formula; space group; theory; bulk resistivity at room temperature [micro-ohm cm]
Mg8Si4Ni; Fd-3m, No. 227; ML-DFT (r2SCAN); 52
RhCu8; I4/mmm, No. 139; ML-DFT (r2SCAN); 4.5
Y3Ge; Cmcm; ML-DFT (r2SCAN); 136
DyCuZnSn2; Pmmn, No. 59; ML-DFT (r2SCAN); 26
Zr2CN; R-3m; ML-DFT (r2SCAN); 13
PdAl2; Imma, No. 74; ML-DFT (r2SCAN); 9
LaPdSn; Pnma; ML-DFT (r2SCAN); 89
A15 V3Co; -; ML-DFT (r2SCAN); 24
PrFeB4; I4/mmm, No. 139; ML-DFT (r2SCAN); 52
Zr4CuAl; I422, No. 97; ML-DFT (r2SCAN); 105
HfCoAs2Rh3; P4/mmm, No. 123; ML-DFT (r2SCAN); 48
RuNi2As; Pmmn, No. 59; ML-DFT (r2SCAN); 34